Cmcm Fe3Al2Si4(010) on a Pm-3n Nb3Pt(111) substrate
functional: ML-r2SCAN+rVV10
remark: this method failed a lab check
work of separation: 4.52 J/m^2

a-Al2O3–Ta2O5–CaO (65.5 mol% Al2O3, 16.4 mol% Ta2O5, 18.2 mol% CaO)
functional: ML-r²SCAN
remark: a learned potential made the glass
static relative permittivity: 10.8

V3Bi/a-Al2O3 interface
functional: ML-r²SCAN
remark: a learned potential made the glass
work of adhesion W_ad for rigid separation: 0.40 J/m^2

Zn21Pb3Se8O16 (space group P3m1), Pb migration by the interstitial mechanism, charge: 2, path: the easiest
functional: ML-r2SCAN on a learned potential's paths
migration energy barrier: 0.46 eV

Y5ZrZn6 (space group Cmmm, No. 65)
functional: ML-r²SCAN
shear modulus of elasticity: 39.2 GPa

AgOs(SeO4)2(10-10) surface (space group R-3, No. 148), from the bulk band edges
functional: ML-r2SCAN+U
ionization energy: 6.81 eV

Lu3Fe/a-ZrO2 interface
functional: ML-r²SCAN
remark: a learned potential made the glass; this method failed a lab check
effective work function: 3.56 eV

Hf-terminated orthorhombic perovskite-type SrHfO3(101)–Pt3Sn(111) interface
functional: ML-r2SCAN+rVV10 with HSE06 band edges
E_c − E_F at the interface: 3.24 eV

RbPuCl6 (space group P-31c)
functional: ML-r2SCAN+rVV10
hole effective mass m_p*: 13.0 m_0

Hf5Al3Ag2Pd3Pt2(21-30) surface (space group P63/mmc, No. 194)
functional: ML-r2SCAN+rVV10
WF: 4.19 eV

carbon (space group R-3m, No. 166), aluminum dissolved at low concentration
functional: ML-r2SCAN+rVV10
enthalpy of solution from the pure element: 5.92 eV

Y2Mn3Ca5 (space group Ibam, No. 72), Mn–Ca exchange defect, charge: 0
functional: ML-r²SCAN
energy cost of swapping two nearby atoms: 1.21 eV